A fitted model's guesses for possibly hypothetical materials

[ML-HSE] BeCu2SiS4 (I-42m), N_S defect (remark: further charges may be stable): (0/-1) level relative to the valence band maximum = 0.55 eV
[ML-r2SCAN with HSE06 band edges] BaZn(BO3)F (P-6), S on F's site (remark: further charges may be stable): (0/-1) level relative to the valence band maximum = 2.08 eV